# Approximate values from a learned model for real and hypothetical materials (not first-principles results)

Li2CdAg in Fm-3m, (331) surface
functional: ML-DFT-r2SCAN
surface energy σ: 0.73 J/m^2

Ca3GaAs3 in Pnma, No. 62, H_i, under the most favorable growth conditions for the defect
functional: ML-r²SCAN with HSE06 band edges
remark: further charges may be stable
defect formation energy at mid-gap: 1.30 eV

glassy Si29B20N32H19 (mass density 2.261 g cm⁻³)
functional: ML-r²SCAN+rVV10
remark: a learned potential made the glass
energy of formation: -0.55 eV per atom

LaNi3 on AlN(10-10)
functional: ML-r²SCAN with HSE06 band edges
remark: this method failed a lab check
electron Schottky barrier: 2.78 eV

C3H4P3ORbS3 in P-1, No. 2
functional: ML-r²SCAN+rVV10
effective mass of holes: 5.3 m0

Al2Te2Se in Imm2, No. 44
functional: ML-r²SCAN+rVV10
effective mass of holes: 0.85 m0

Rb4K2Fe2O5 in C2/m, No. 12
functional: ML-r²SCAN+U
remark: without LO-TO splitting
maximum zone-center phonon frequency (no LO-TO splitting): 662 cm-1

HfZnCd3Pt3Cl24 in P-3m1
functional: ML-DFT-HSE06
E_f: -1.10 eV per atom

(10-14)-oriented Na3(CO3)F surface in R-3c, No. 167
functional: ML-DFT-r2SCAN
surface energy σ: 0.45 J/m^2

CsLaSb2S6 in P2_1, No. 4
functional: ML-DFT-r2SCAN
r2SCAN electronic dielectric constant: 6.38

Si2In3 in P-3m1, No. 164
functional: ML-r²SCAN+rVV10
predicted electronic band gap: 0.00 eV

(11-1)-oriented Li3NbO4 surface in P2/c, No. 13, from the bulk band edges
functional: ML-DFT-r2SCAN
ionisation energy: 6.89 eV

YSc2In3Se6 in C2/m, No. 12, Cl_Se
functional: ML-r²SCAN+rVV10 with HSE06 band edges
remark: further charges may be stable
(1+/0) defect level above the top of the valence band: 0.62 eV

hexagonal ZnO(11-20) covered by cubic YIr2(100)
functional: ML-r²SCAN+rVV10 with HSE06 band edges
remark: this method failed a lab check
electron Schottky barrier: 0.08 eV

Zn0.75Cd0.25Se0.6875Te0.3125/GaAs on GaSb(110)
functional: ML-HSE06 + SOC
remark: this method failed a lab check
valence band offset ΔE_v (positive if lower in GaAs): -0.67 eV

tetragonal AgAuF4(101) covered by cubic FeCo(110)
functional: ML-r²SCAN+rVV10 with HSE06 band edges
remark: this method failed a lab check
electron Schottky barrier: 1.12 eV